| compound | space group | method | hole mass [m_0] |
|---|---|---|---|
| Se$_{11}$H$_{19}$Cl$_{2}$NO$_{3}$RuS$_{2}$ | P-1 | ML-r²SCAN+rVV10 | 8.0 |
| TiV$_{2}$O$_{4}$ (titanium vanadium oxide) | Fd-3m | ML-r²SCAN+U | 5.6 |